Surrogate-model predictions

ML-predicted r²SCAN+rVV10 gives Fm-3m KF(100) on Fm-3m NaBr(100) a work of separation (WoS) of 0.2 J/m^2. ML-predicted r²SCAN+rVV10 predicts that P-421c Pd4Se(001) on Pm-3m HoHg(110) has a work of separation (WoS) of 3.5 J/m^2. ML-predicted r²SCAN+rVV10 gives the P6₃/mmc Zr₃Al₃C₅ (0001)/F4̄3m InAs (111)A interface (remark: this method failed a lab check: work of separation) a work of separation (WoS) of 1.6 J/m^2. ML-predicted r²SCAN+rVV10 gives P6422 TaSi2(0001) on P63/mmc Ta2GaC(0001) a work of separation (WoS) of 5.2 J/m^2. ML-predicted r²SCAN+rVV10 gives CuPd(110) on ZnF2(110) (rutile structure) (remark: this method failed a lab check: a work of adhesion's change between two substrates) an interfacial cleavage energy of 0.8 J/m^2. ML-predicted r²SCAN+rVV10 predicts that Pmc21 AlInN2(100) [wurtzite (11-20)] on P-4m2 Si3Ge(110) [diamond structure (100)] has a work of separation (WoS) of 2.3 J/m^2. ML-predicted r²SCAN+rVV10 predicts that the Fddd TiSi₂ (001)/I4/mmm Ba₂ZnN₂ (101) interface (remark: this method failed a lab check: work of separation) has a work of separation (WoS) of 0.7 J/m^2. ML-predicted r²SCAN+rVV10 predicts that the Pm3̄m YbHg (110)/P3̄1m Ta₂N (101̄0) interface has a work of separation (WoS) of 2.8 J/m^2.